Learned estimates of DFT results for real and hypothetical materials

| Crystal | Space group | Theory | Longitudinal wave speed cL [km s⁻¹] |
|---|---|---|---|
| Sc6AlTe2 | P-62m | ML-r2SCAN+rVV10 | 5.36 |
| Sc2Al3 | #43 | ML-r²SCAN | 7.12 |